Machine-learning estimates for known or invented materials (not first-principles results)

Task: estimate the ML-r²SCAN result for the interface between In3W and a-Al2O3 (remark: a learned potential made the glass).
Answer: unrelaxed work of separation 0.5 J/m²

Task: estimate the ML-r²SCAN result for the interface between Pt3Hf and a-Al2O3 (remark: a learned potential made the glass).
Answer: unrelaxed work of separation 1.7 J/m²

Q: What does ML-r²SCAN give for Si3Ru on amorphous ZrO2 (remark: a learned potential made the glass)?
A: The unrelaxed work of separation is 1.8 J/m².

Task: estimate the ML-r²SCAN result for Co3Mo on amorphous ZrO2 (remark: a learned potential made the glass).
Answer: unrelaxed work of separation 2.3 J/m²

Q: What does ML-r²SCAN give for the interface between largely disordered Mn and a-HfO2 (remark: a learned potential made the glass)?
A: The unrelaxed work of separation is 3.0 J/m².

Q: What does ML-r²SCAN give for the interface between LaSi3 and a-HfO2 (remark: a learned potential made the glass)?
A: The unrelaxed work of separation is 1.9 J/m².

Task: estimate the ML-r²SCAN result for AlFe on amorphous ZrO2 (remark: a learned potential made the glass).
Answer: unrelaxed work of separation 2.2 J/m²

Task: estimate the ML-r²SCAN result for the interface between AlSn and a-ZrO2, with 4.5 O/nm² at the interface (remark: a learned potential made the glass).
Answer: unrelaxed work of separation 3.1 J/m²

Task: estimate the ML-r²SCAN result for the interface between Ni3Bi and a-Al2O3 (remark: a learned potential made the glass).
Answer: unrelaxed work of separation 0.2 J/m²

Task: estimate the ML-r²SCAN result for Ru3Hf on amorphous SiO2 (remark: a learned potential made the glass).
Answer: unrelaxed work of separation 1.6 J/m²

Q: What does ML-r²SCAN give for crystalline W3OsC4 on amorphous HfO2 (remark: a learned potential made the glass)?
A: The unrelaxed work of separation is 1.8 J/m².

Q: What does ML-r²SCAN give for crystalline Sb3ZrN4 on amorphous SiO2 (remark: a learned potential made the glass)?
A: The unrelaxed work of separation is 0.6 J/m².

Task: estimate the ML-r²SCAN result for the interface between LuTc and a-HfSiO4 (remark: a learned potential made the glass).
Answer: unrelaxed work of separation 2.6 J/m²

Q: What does ML-r²SCAN give for the interface between CuZr and a-Al2O3, with 4.5 O/nm² at the interface (remark: a learned potential made the glass)?
A: The unrelaxed work of separation is 3.1 J/m².

Task: estimate the ML-r²SCAN result for the interface between Re3Ru and a-HfO2 (remark: a learned potential made the glass).
Answer: unrelaxed work of separation 2.4 J/m²

Q: What does ML-r²SCAN give for the interface between Y3Cu and a-HfO2 (remark: a learned potential made the glass)?
A: The unrelaxed work of separation is 3.8 J/m².

Task: estimate the ML-r²SCAN result for Zr3Si on amorphous Al2O3 with 7 O/nm² between them (remark: a learned potential made the glass).
Answer: unrelaxed work of separation 2.5 J/m²

Task: estimate the ML-r²SCAN result for the interface between crystalline Nb3HfN4 and a-HfO2, with 7 O/nm² at the interface (remark: a learned potential made the glass).
Answer: unrelaxed work of separation 4.4 J/m²

Task: estimate the ML-r²SCAN result for RhV on amorphous HfO2 (remark: a learned potential made the glass).
Answer: unrelaxed work of separation 2.8 J/m²

Task: estimate the ML-r²SCAN result for the interface between crystalline Co and a-HfSiO4 (remark: a learned potential made the glass).
Answer: unrelaxed work of separation 1.0 J/m²

Task: estimate the ML-r²SCAN result for largely disordered NiZr on amorphous HfO2 with 2 O/nm² between them (remark: a learned potential made the glass).
Answer: unrelaxed work of separation 3.9 J/m²

Q: What does ML-r²SCAN give for the interface between crystalline Zr3Ta and a-HfSiO4, with 2 O/nm² at the interface (remark: a learned potential made the glass)?
A: The unrelaxed work of separation is 2.7 J/m².

Task: estimate the ML-r²SCAN result for the interface between Ni3Hf and a-Al2O3, with 7 O/nm² at the interface (remark: a learned potential made the glass).
Answer: unrelaxed work of separation 2.9 J/m²

Q: What does ML-r²SCAN give for the interface between Lu3Ti and a-ZrO2 (remark: a learned potential made the glass)?
A: The unrelaxed work of separation is 4.9 J/m².

Task: estimate the ML-r²SCAN result for the interface between Mg3Cd and a-HfO2 (remark: a learned potential made the glass).
Answer: unrelaxed work of separation 1.9 J/m²

Q: What does ML-r²SCAN give for TiHf on amorphous ZrO2 (remark: a learned potential made the glass)?
A: The unrelaxed work of separation is 4.7 J/m².

Q: What does ML-r²SCAN give for the interface between crystalline Zr3TaC4 and a-ZrO2 (remark: a learned potential made the glass)?
A: The unrelaxed work of separation is 2.0 J/m².

Q: What does ML-r²SCAN give for the interface between crystalline TaMoCa2 and a-HfO2, with 4.5 O/nm² at the interface (remark: a learned potential made the glass)?
A: The unrelaxed work of separation is 3.1 J/m².

Task: estimate the ML-r²SCAN result for the interface between crystalline W3Nb and a-Al2O3 (remark: a learned potential made the glass).
Answer: unrelaxed work of separation 2.7 J/m²

Task: estimate the ML-r²SCAN result for the interface between Tl3Zr and a-HfO2 (remark: a learned potential made the glass).
Answer: unrelaxed work of separation 1.0 J/m²

Task: estimate the ML-r²SCAN result for AgHf on amorphous HfSiO4 (remark: a learned potential made the glass).
Answer: unrelaxed work of separation 1.2 J/m²

Q: What does ML-r²SCAN give for the interface between largely disordered Mn and a-ZrO2 (remark: a learned potential made the glass)?
A: The unrelaxed work of separation is 3.2 J/m².